Machine-learning estimates, not calculations

According to ML-predicted HSE06 hybrid DFT, the N-Al pair ($\mathrm{N_{i}}$–$\mathrm{Al_{Zr}}$) in baddeleyite (zirconia) (remark: shallow levels aren't counted) has a transition level above valence band (+1/0) of 2.52 eV. At the estimated HSE06 hybrid DFT level, the Se-Hf pair ($\mathrm{Se_{O}}$–$\mathrm{Hf_{Zr}}$) in ordered Hf$_{0.5}$Zr$_{0.5}$O$_2$ (Pc, no. 7) (long-range-ordered alloy) shows a binding energy (positive if they attract) (Hf_Zr(0) + Se_O(+6) → Hf_Zr–Se_O(+6)) of 0.24 eV. According to ML-HSE06 hybrid DFT, Sn on Ge's site next to interstitial Be in zinc-blende SiGe (F-43m) (an ordered alloy) has a binding energy (positive if they attract) (Sn_Ge(0) + Be_i(+2) → Sn_Ge–Be_i(+2)) of 0.1 eV. According to ML-HSE06 hybrid DFT, the Co-Be pair ($\mathrm{Co_{i}}$–$\mathrm{Be_{i}}$) in cubic boron nitride has a binding energy (positive if they attract) (Fermi level at the conduction band's bottom) of 1.32 eV. At the ML-HSE06 hybrid DFT level, the Li-Ba pair ($\mathrm{Li_{Al}}$–$\mathrm{Ba_{Al}}$) in corundum (alumina) (remark: shallow levels aren't counted) shows a transition level above valence band (-2/-3) of 2.98 eV. At the estimated r2SCAN meta-GGA level, S migration by the interstitial mechanism in GaAs (F-43m) (zinc-blende, charge +2) shows a migration barrier of 1.35 eV. At the ML-predicted HSE06 hybrid DFT level, C on S's site next to interstitial Cu in 2H-MoS2 (P63/mmc) shows a binding energy (positive if they attract) (C_S(-1) + Cu_i(0) → C_S–Cu_i(-1)) of 1.96 eV. At the ML-predicted HSE06 hybrid DFT level, the vacancy-I pair ($\mathrm{V_{Zr}}$–$\mathrm{I_{O}}$) in zircon-type ZrSiO$_4$ shows a binding energy (positive if they attract) (between neutral defects) of 8.69 eV. According to ML-estimated HSE06 hybrid DFT, the Sn-Cl pair ($\mathrm{Sn_{Si}}$–$\mathrm{Cl_{Si}}$) in 3C-silicon carbide (F-43m, no. 216) has a binding energy (positive if they attract) (Cl_Si(+2) + Sn_Si(0) → Cl_Si–Sn_Si(+2)) of 0.1 eV. At the estimated HSE06 hybrid DFT level, the Y-Lu pair ($\mathrm{Y_{Hf}}$–$\mathrm{Lu_{Hf}}$) in hafnium oxide (Pca2$_1$, no. 29) shows a binding energy (positive if they attract) (between neutral defects) of 0.72 eV. At the ML-HSE06 hybrid DFT level, Zr on Si's site next to interstitial Co in Si2N2O (Cmc21) (remark: shallow levels aren't counted) shows a transition level above valence band (0/-1) of 4.67 eV. At the ML-HSE06 hybrid DFT level, the Be-vacancy pair ($\mathrm{Be_{i}}$–$\mathrm{V_{O}}$) in rutile germanium dioxide shows a binding energy (positive if they attract) (v_O(0) + Be_i(+2) → v_O–Be_i(+2)) of 1.06 eV. At the ML-predicted HSE06 hybrid DFT level, Fe on Cd's site next to interstitial Cu in zinc-blende CdTe (F-43m) shows a binding energy (positive if they attract) (Fe_Cd(0) + Cu_i(+1) → Fe_Cd–Cu_i(+1)) of 0.2 eV. At the ML-predicted r2SCAN meta-GGA level, Fe migration by the vacancy mechanism in Mo (Im-3m) (bcc, on Mo's site, paired with a vacancy of Mo) shows a migration barrier of 1.42 eV. At the estimated r2SCAN meta-GGA level, diffusion of interstitial Te in fluorite-type calcium fluoride (q = 0) shows a migration barrier of 0.88 eV. According to ML-HSE06 hybrid DFT, diffusion of interstitial W in zinc-blende aluminum arsenide (q = +1) has a migration barrier of 1.73 eV. At the ML-predicted HSE06 hybrid DFT level, the Sn-O pair ($\mathrm{Sn_{Ge}}$–$\mathrm{O_{Ge}}$) in germanium-I (remark: shallow levels aren't counted) shows a transition level above valence band (0/-1) of 0.69 eV. According to surrogate HSE06 hybrid DFT, the Y-Sc pair ($\mathrm{Y_{La}}$–$\mathrm{Sc_{La}}$) in hexagonal lanthanum oxide has a binding energy (positive if they attract) (Sc_La(+1) + Y_La(0) → Sc_La–Y_La(+1)) of 0.17 eV. According to estimated HSE06 hybrid DFT, the Ta-Ge pair ($\mathrm{Ta_{Si}}$–$\mathrm{Ge_{Si}}$) in β-silicon nitride (remark: shallow levels aren't counted) has a transition level above valence band (-2/-3) of 5.54 eV. At the surrogate HSE06 hybrid DFT level, the Na-B pair ($\mathrm{Na_{Si}}$–$\mathrm{B_{Si}}$) in α-quartz silica (remark: shallow levels aren't counted) shows a transition level above valence band (+1/0) of 1.38 eV. According to ML-predicted HSE06 hybrid DFT, P on O's site next to a vacancy of Ga in beta-Ga2O3 (C2/m) (remark: shallow levels aren't counted) has a transition level above valence band (+5/+4) of 1.16 eV. At the estimated HSE06 hybrid DFT level, the N-S pair ($\mathrm{N_{i}}$–$\mathrm{S_{O}}$) in bixbyite indium oxide shows a binding energy (positive if they attract) (S_O(0) + N_i(-1) → S_O–N_i(-1)) of 0.22 eV. According to ML-estimated HSE06 hybrid DFT, the W-K pair ($\mathrm{W_{Hf}}$–$\mathrm{K_{Hf}}$) in hafnon (hafnium silicate) (remark: shallow levels aren't counted) has a transition level above valence band (+1/0) of 1.17 eV. According to ML-HSE06 hybrid DFT, the Sn-Li pair ($\mathrm{Sn_{Al}}$–$\mathrm{Li_{Al}}$) in 2H-aluminum nitride has a binding energy (positive if they attract) (Li_Al(-1) + Sn_Al(+1) → Li_Al–Sn_Al(0)) of 0.74 eV. According to surrogate HSE06 hybrid DFT, the F-Mo pair ($\mathrm{F_{i}}$–$\mathrm{Mo_{Be}}$) in wurtzite beryllium oxide (P6$_3$mc, no. 186) has a binding energy (positive if they attract) (Mo_Be(+2) + F_i(-1) → Mo_Be–F_i(+1)) of 2.42 eV. According to ML-estimated r2SCAN meta-GGA, diffusion of interstitial Ta in rhombohedral yttrium oxyfluoride (q = +2) has a migration barrier of 1.89 eV. At the surrogate HSE06 hybrid DFT level, the Hf-As pair ($\mathrm{Hf_{Mg}}$–$\mathrm{As_{O}}$) in B1 magnesium oxide shows a binding energy (positive if they attract) (between neutral defects) of 3.84 eV. According to estimated r2SCAN meta-GGA, Zn-vacancy-assisted migration of Zn-site Y in zinc-blende ZnTe (q = -1) has a migration barrier of 1.48 eV. At the ML-predicted HSE06 hybrid DFT level, Cd migration by the vacancy mechanism in BAs (F-43m) (zinc-blende, on B's site, paired with a vacancy of B, charge 0) shows a migration barrier of 3.99 eV. At the estimated HSE06 hybrid DFT level, Al on C's site next to interstitial O in C (Fd-3m) shows a binding energy (positive if they attract) (Al_C(+1) + O_i(0) → Al_C–O_i(+1)) of 3.23 eV. According to ML-HSE06 hybrid DFT, Ge on Zn's site next to interstitial Zn in wurtzite ZnO (P63mc) (remark: shallow levels aren't counted) has a transition level above valence band (+2/+1) of 2.24 eV. According to ML-HSE06 hybrid DFT, interstitial Cr next to interstitial Cr in diamond cubic Si (Fd-3m) has a binding energy (positive if they attract) (Cr_i(0) + Cr_i(+1) → Cr_i–Cr_i(+1)) of 0.83 eV.